Calculated results with some random noise added

[approximate hybrid DFT (HSE06)] polar orthorhombic hafnium(IV) oxide [Pca2₁, #29], Ti-O pair (Ti(Hf)–Oᵢ): E_b (positive = bound) for Ti(Hf)⁰ + Oᵢ²⁻ ⇌ (Ti(Hf)–Oᵢ)²⁻ = -0.15 eV
[approximate hybrid DFT (HSE06)] wurtzite gallium mononitride [P6₃mc, #186], Mn-F pair (Mn(Ga)–Fᵢ) (remark: Mn_Ga–F_i can rearrange into a lower defect; F_i can rearrange into a lower defect): E_b (positive = bound) for Mn(Ga)⁰ + Fᵢ⁻ ⇌ (Mn(Ga)–Fᵢ)⁻ = 0.94 eV
[approximate hybrid DFT (HSE06)] monoclinic ZrO2 [P21/c], Mg on Zr's site next to Mg on Zr's site (remark: the host may rearrange around Mg_Zr–Mg_Zr(0)): E_b (positive = bound) for Mg(Zr)⁰ + Mg(Zr)⁰ ⇌ (Mg(Zr)–Mg(Zr))⁰ = 1.44 eV
[approximate hybrid DFT (HSE06)] 4H-carborundum, defect pair of antisite Si on the C sublattice and a vanadium-for-Si substitution: (2+/3+) defect level above the top of the valence band = 0.02 eV
[approximate hybrid DFT (HSE06)] β-trisilicon tetranitride, Hf-vacancy pair (Hf(Si)–V(N)): E_b (positive = bound) for Hf(Si)⁻ + V(N)⁻ ⇌ (Hf(Si)–V(N))²⁻ = 2.37 eV
[approximate hybrid DFT (HSE06)] wurtzite aluminium nitride, Li-Ti pair (Li(Al)–Ti(Al)): (−/0) defect level above the top of the valence band = 1.19 eV